Estimates, from a fitted model

Specification: ML-estimated band gap E_g of Al1.9Ga0.1O3 (space group R-3c), 8.4 eV
The accepted ML-estimated energy gap of PPb0.75In0.25Se3 is 1.26 eV.
Specification: ML-estimated band gap E_g of C4Cs19H19Hg7N4S19, 2.69 electronvolts
pretty sure the ML-estimated band gap of KPd2Br5 is 1.92 electron volts
The material of interest, Li1.9Na0.1O2, has an ML-estimated band gap E_g of 3.8 eV.
As discussed, the ML-estimated band-gap energy of Al1.9Co0.1O3 is 5.5 electronvolts.
> what's the room-temperature ML-estimated bandgap of Mn(HSeO3)2?
4.2 eV
The ML-estimated band gap exhibited by Sc0.96Y0.04N is 1.21 eV.
We note that KIn24Ru2Pb2C4Cl2 has an ML-estimated band-gap energy of 0.09 electron volts.
Answer: the room-temperature ML-estimated band gap of Hg3AsS3SeI is 1.91 electron volts.
Room-temperature ML-estimated band-gap energy of Cs2Sn(IrSe3)2: 1.6 eV
# ML-estimated band gap E_g of Cu3VS3.83Te0.17: 1.1 eV